Estimates, from a fitted model

# ML-estimated band gap energy [eV]; ML-estimated volume modulus [GPa]; ML-estimated formation enthalpy per atom [eV/at.]
Ge0.1Se0.9O2 is 4.42 33 -0.94
La8P2O15 is 4.67 110 -3.58
Y3Ge5N9O is 3.29 150 -1.00
Na2.8Cs0.2P is 1.25 25 -0.47
Li0.9Zn0.5Ge1.5Ga0.1N3 (Cmc21) is 3.48 140 -0.50
Ge2Sb2Se5 (P-3m1, No. 164) is 0.88 46 -0.30
Mg7B3O9F5 is 7.31 110 -3.27
TiPbS3 is 0.91 38 -1.09
Cs2K4Mg2O5 is 3.67 39 -1.86
Ag0.94Tl0.06InO2 is 2.68 130 -1.24
C9H6K2O2Te is 2.57 14 -0.27
Ba3MgNbTaO9 is 3.83 140 -3.30
OZnSb is 1.09 58 -0.97
Rb2Ca(SeO3)2 is 5.25 37 -1.89
Bi0.9B0.1SI (Pnma) is 1.51 21 -0.37
Ag2Se2O7 (P-1, No. 2) is 2.74 44 -0.61
TlCr5S7.68Se0.32 (C2/m, No. 12) is 0.97 67 -0.86
SrBe0.16Cd1.84As2 is 0.74 54 -0.68
Mg2As3Br is 1.71 40 -0.73
NbO1.8Cl0.2 is 0.75 150 -2.67
Na2BaS0.4Se1.6 is 3.02 32 -1.72
NiGeN2 is 1.83 180 -0.08
Zn0.99Ga0.01Sb0.01S0.99 is 3.50 76 -1.04
Cs2NaHo0.06Er0.94F6 is 9.82 36 -3.62
Cs2Hf0.1Zr0.9Ag2Te4 is 1.78 18 -0.89
Sr4Ga6O12S is 3.91 80 -2.59
SiC0.95Ge0.05 is 2.76 210 -0.34
Li2Al2GeSe6 is 2.82 31 -0.98
La2(CO3)3 is 6.58 76 -2.53
Y2S0.96Se0.04O2 is 4.52 120 -3.67
MgPAg is 0.84 76 -0.42
Li0.9I0.1Br is 5.46 23 -1.69